Wherever a method is named below, the value is a machine-learned estimate of what it would give, not a calculation or measurement. Some random noise has been added.

Checked the surrogate r2SCAN+rVV10 work of separation after relaxation for Al2O3(0001) (corundum structure) covered first with 6.1 S atoms per square nanometre and then with Na(110) (remark: this method failed a lab check: a work of adhesion's change between two substrates) and got about 1.63 J/m2.
If surrogate r2SCAN is used for the Ru(0001)-on-Zr-ended ZrB2(0001) (aluminium diboride structure) interface carrying B impurities at 5.1e14 cm⁻² (remark: not checked against measurements), the resulting relaxed work of separation (cost per unit area of detaching the film, with the impurity on the more favourable face) is 5.02 J/m².
In surrogate r2SCAN, the relaxed work of separation (cost per unit area of detaching the film, with the impurity on the more favourable face) associated with a layer of Ir(111) on a substrate of Si3N4(0001) (α-silicon nitride structure) with 7.7 atoms/nm² of H sandwiched between them (remark: not checked against measurements) is 0.7 J/m2.
Question: For Mo(110) on TaN-ended ε-Fe2N-type Ta2N(10-11) with N impurities at 5.6e14 cm⁻² between them (remark: this method has passed no lab check, and failed one on pairs that react), what is the interfacial work of separation in surrogate r2SCAN+rVV10? Answer: 3.3 J/m2.
Here the interfacial work of separation (both surfaces relaxed, impurity retained by the one that binds it more strongly) for the Au(001)/ZnF2(110) (rutile structure) interface with C at 9.7 atoms per nm² (remark: this method failed a lab check: a work of adhesion's change between two substrates) is given by surrogate r2SCAN+rVV10 as 0.36 J/m².
Property: relaxed interfacial work of separation; system: a film of Ca(111) on B-ended CuAl2-type W2B(001) with a sheet density of 8.1e14 B atoms per cm² at the interface (remark: this method has passed no lab check, and failed one on pairs that react); surrogate r2SCAN+rVV10 value: 3.1 J/m2.
The relaxed separation work (lower of the values for leaving the impurity on the film or on the substrate) that surrogate r2SCAN+rVV10 assigns to Ni(001) in contact with rutile-type RuO2(110) across an interface containing 7.7 atoms of Ti per square nanometre (remark: this method has passed no lab check, and failed one on pairs that react) is 3.0 J/m2.
The surrogate r2SCAN+rVV10 functional places the work of separation (relaxed, with the impurity staying on whichever surface gives the lower energy) for an overlayer of Ir(111) on orthorhombic perovskite-type CaSnO3(001) with 2.2 atoms of Cl per square nanometre at the buried interface (remark: this method failed a lab check: a work of adhesion's change between two substrates) at 0.64 J/m².
Method: surrogate r2SCAN; property: interfacial work of separation; structure: Sn(100) on ZrSiO4(101) (zircon structure) with B at 0.85 monolayer coverage between them (remark: not checked against measurements); value: 0.6 J/m2.
The surrogate r2SCAN data give the relaxed interfacial work of separation for the Tl(0001)/ZrO2(-111) (baddeleyite structure) boundary decorated with 12.8 atoms of B per square nanometre (remark: not checked against measurements) as 0.8 J/m2.
In this work, the work of separation (relaxed, with the impurity staying on whichever surface gives the lower energy) for an interface holding 9.8 atoms of P per square nanometre between Pd(111) and BaO-ended cubic perovskite-type BaSnO3(001) (remark: this method failed a lab check: a work of adhesion's change between two substrates) at the surrogate r2SCAN+rVV10 level is 1.11 J/m².
For the interfacial work of separation (both surfaces relaxed, impurity retained by the one that binds it more strongly) for the interface between Sn(100) and Mo-ended Mo2B(001) (CuAl2 structure) containing 0.30 ML of N (remark: not checked against measurements), the surrogate r2SCAN value is 1.7 J/m².
The surrogate r2SCAN+rVV10 value of the work of separation (relaxed, with the impurity staying on whichever surface gives the lower energy) for Cu(111) in contact with MoO2(010) (tugarinovite structure) across an interface containing F at an areal density of 3.7 nm^-2 (remark: this method has passed no lab check, and failed one on pairs that react) is 1.5 J/m².
The surrogate r2SCAN value of the relaxed separation energy per unit area for the TiN(001)/rutile-type OsO2(110) junction incorporating Cl at a dose of 5.0e14 cm^-2 (remark: not checked against measurements) is 0.8 J/m².
The impurity-modified work of separation for the Al3Sc(111)/TiSi2(001) (C49 structure) boundary decorated with 9.1 atoms of Cl per square nanometre (remark: not checked against measurements), according to surrogate r2SCAN, is about 0.30 J/m2.
What does surrogate r2SCAN+rVV10 give for the work of separation (relaxed, with the impurity staying on whichever surface gives the lower energy) of the Ba(110)/MgSiN2(100) (β-NaFeO2 structure) boundary decorated with 3.1e14 N atoms per square centimetre (remark: this method failed its lab check)? 2.0 J/m².
